Values estimated by a neural network for possibly hypothetical materials (not simulated directly):

K3ZnCd3Se3Cl9 (space group No. 8)
functional: ML-r2SCAN+rVV10 shifted to the HSE06 gap
n at 589 nm: 1.96